Estimates, from a fitted model

Columns: ML-estimated band-gap energy [eV]; ML-estimated average atomic volume [Å³/atom]; ML-estimated formation enthalpy [eV/atom]; ML-estimated highest optical mode frequency [cm-1]; ML-estimated bulk modulus [GPa]
cubic gallium iron sulfide Ga₂₅FeS₃₉ (I23) = 2.6, 21.5, -0.96, 406, 49
In2GeSe0.99S0.01 (I-42d) = 0.53, 28.7, -0.29, 250, 51
boron fluoride oxide = 9.8, 11.22, -2.82, 1519, 16
selenium(II) bromide = 2.3, 32.6, -0.21, 274, 10
Rb₂V₀.₉P₀.₁AgS₄ = 1.8, 28.0, -1.00, 522, 20
cadmium mercury telluride Cd₀.₆₈Hg₀.₃₂Te = 0.70, 33.5, -0.39, 156, 40
Ho₀.₂PRu₀.₈S = 1.0, 15.80, -0.85, 492, 150
potassium gallium tin selenide KGaSn₂Se₆ = 2.0, 29.1, -0.71, 280, 22
cesium rubidium chloride Cs₀.₉₄Rb₀.₀₆Cl = 8.0, 36.0, -2.30, 117, 18
Al₄SiGe₄ = 1.0, 20.2, -0.08, 387, 73
SbSe0.25Te0.75I = 1.3, 34.0, -0.21, 196, 22
aluminum copper iridium fluoride Al₂CuIr₄F₂₀ = 2.4, 11.99, -2.19, 697, 45
NaErTe2 = 2.2, 31.0, -1.47, 158, 32
YOBr = 5.8, 20.2, -3.31, 528, 43
B0.67C0.11N0.89 = 5.2, 10.34, -0.93, 2411, 80
rubidium hydrogen sulfide = 4.4, 25.3, -0.90, 2468, 14
Ag₂InSeS₂ = 1.5, 24.6, -0.40, 350, 48
Cs₂AgBr₂Cl = 3.8, 36.7, -1.63, 188, 16
cesium sodium gallium arsenide Cs₂NaGaAs₂ = 1.1, 31.7, -0.63, 258, 22
KEuGeSe4 (P21) = 1.4, 28.8, -1.21, 290, 24
Fe₂.₉₅H₀.₀₅O₄ = 1.3, 10.08, -1.65, 694, 190
cobalt gallium oxide Co₃Ga₂O₆ = 2.9, 10.44, -1.73, 681, 200
B0.75Sc0.25Sb = 0.73, 19.42, -0.10, 603, 90
Tm0.92Mg0.08H3O3 = 5.7, 8.46, -2.08, 3571, 72